Machine-learning estimates, not calculations

## alpha-quartz SiO2 [P3221], Ba_Si-Se_O pair
ML-estimated HSE06 results
remark: shallow levels aren't counted
CBM-referenced depth of ε(+2/+1): 6.41 eV